ML-DFT (r2SCAN) gives glassy Fe80Ni9B7P4 (remark: a learned potential made the glass) a formation energy of 0.05 eV/atom.

ML-r2SCAN+rVV10 predicts that Pt(001) on SnO2(110) (rutile structure) (remark: this method failed a lab check) has a work of separation of 1.74 J/m².

ML-DFT (r2SCAN) gives the Al–In antisite pair in InAl7O12 [R-3] (charge: 0) an energy to exchange two nearby atoms of 0.00 eV.

ML-HSE06 + SOC gives the GaSb/In0.625Al0.375As0.8125Sb0.1875 interface on a (001) GaSb substrate (remark: this method failed a lab check) a hole barrier from the first layer into the second of 0.53 eV.

ML-DFT (r2SCAN) predicts that NiRh2GaB [P4/mmm] has an estimated band gap of 0.00 eV.

ML-r2SCAN+rVV10 gives YAlO3(100)/GeS(001) (remark: this method failed a lab check) a work of separation of 0.65 J/m².

ML-DFT (r2SCAN) predicts that Hf2Al3CoAgAs2N2 [P63/mmc] has a formation energy of -0.86 eV/atom.

ML-r2SCAN+rVV10 gives K3SnF7 [Cm] (remark: without LO-TO splitting) a highest zone-center phonon of 563 cm-1.

ML-DFT (r2SCAN) predicts that Y5Nb2AsO14 [C2/c] has a bulk modulus of 132 GPa.

ML-r2SCAN+rVV10 predicts that amorphous Ge52S48 (remark: a learned potential made the glass) has a formation energy of -0.14 eV/atom.

ML-r2SCAN+rVV10 with HSE06 band edges gives SrO(100) with a SiO2(110) (I-42d) overlayer a valence offset (film less substrate) of -2.46 eV.

ML-DFT (r2SCAN) gives Nb6NiGa2 [P-62m] a plasma frequency of 3.31 eV.